HfZrO$_4$ (P2$_1$, no. 4), carbon replacing oxygen by an ML model of the study of a defect (r²SCAN, against HSE06's band edges) (remark: further charges may be stable) → defect formation enthalpy at mid-gap E$_F$ under the growth conditions most favourable to the defect 3.73 eV